Estimated by a model fitted to DFT

[ML-predicted HSE06] wurtzite GaN, Cl_N-In_Ga pair (remark: shallow levels aren't counted): +2/0 thermodynamic level (from VBM) = 2.89 eV
[ML-predicted HSE06] c-In2O3, Si_In substitutional defect immediately neighbouring La on the In sublattice (remark: shallow levels aren't counted): transition level above valence band (+2/+1) = 0.44 eV
[ML-HSE06] bixbyite Y2O3, silicon replacing an yttrium atom paired with a tungsten atom occupying an yttrium site (remark: shallow levels aren't counted): thermodynamic +2/+1 level above the valence band = 4.3 eV
[ML-estimated HSE06] α-quartz SiO2, interstitial Cr next to interstitial Fe (remark: shallow levels aren't counted): +1/0 thermodynamic level (from VBM) = 4.75 eV
[surrogate HSE06] beta-Si3N4, S occupying one N site directly beside the Ge_Si substitutional defect (remark: shallow levels aren't counted): (+1/-1) level measured from the valence band maximum = 3.58 eV
[estimated HSE06] Si-I, Au_Si-Cl_i complex (remark: shallow levels aren't counted): transition level above valence band (+2/+1) = 0.01 eV
[ML-HSE06] HfO2 (Pca21), complex of Mo at a Hf site and a Na interstitial (remark: shallow levels aren't counted): +2/+1 ionization level above the VBM = 3.03 eV
[ML-estimated HSE06] HfZrO4 (Pc), titanium atom occupying a zirconium site beside a Be_Hf substitution, an ordered alloy (remark: shallow levels aren't counted): thermodynamic -2/-3 level above the valence band = 4.19 eV
[ML-HSE06] germanium, complex of a C_i interstitial and interstitial H (remark: shallow levels aren't counted): transition level above valence band (0/-1) = 0.53 eV
[ML-estimated HSE06] B4 ZnO, Be_Zn-F_i complex (remark: shallow levels aren't counted): energy of the 0/-1 transition above the valence band top = 1.12 eV
[ML-estimated HSE06] ZrSiO4 (I41/amd), Ga on the Zr sublattice directly beside Ga substituting for Zr (remark: shallow levels aren't counted): -1/-2 ionization level above the VBM = 1.23 eV
[estimated HSE06] zinc-blende AlAs, first-neighbour pair formed by the Li interstitial and the H_i defect (remark: shallow levels aren't counted): +2/0 level relative to the VBM = 0.51 eV